Estimates, from a fitted model

# ML-estimated volume per atom [Å³]
Pr3Co29Si4Ge10 is 12.98
Li5Bi2P3Ru2O17 is 11.66
KCoH2Cl4O is 19.47
BaMgSb2Sr is 35.0
K2Ni3(PO4)2(OH)2 is 11.60
Mn6Ge5 is 13.91
KGdSnS3 (C2/m) is 26.8
LiCO is 10.17